Mg3Al2 [Im-3, #204] by ML-r2SCAN, from the Fermi surface → average Drude plasma frequency 6.39 eV
Ca4Sc2Ni3Pd5Au2 [R-3, #148] by ML-r²SCAN → plasma energy 2.87 eV
Y6HfS8 [Fm-3m] by ML-r2SCAN+rVV10, from the Fermi surface → average Drude plasma frequency 4.63 eV
Sc2VAl3 [P41, #76] by ML-r²SCAN → plasma energy 1.68 eV
W2Co [I4/mcm, #140] by ML-r²SCAN → plasma energy 3.68 eV
YTh2Si4Ru10 [Cmmm, #65] by ML-r²SCAN → plasma energy 2.90 eV
HfCr4Zn2Ge [P4/mmm, #123] by ML-r²SCAN → plasma energy 2.57 eV
Y3Ge3PPd2Pt2 [P-3, #147] by ML-r²SCAN → plasma energy 3.28 eV
Ca8Mg6Ag2Bi5Sb3 [P4mm] by ML-r2SCAN+rVV10 → plasma energy 1.74 eV
Y5AgSi2 [I4/mcm, #140] by ML-r²SCAN → plasma energy 1.74 eV
Ca2IrCu3Ga4 [P-4m2, #115] by ML-r²SCAN → plasma energy 4.94 eV
Y3MgIr2 [P4/mmm, #123] by ML-r²SCAN → plasma energy 4.08 eV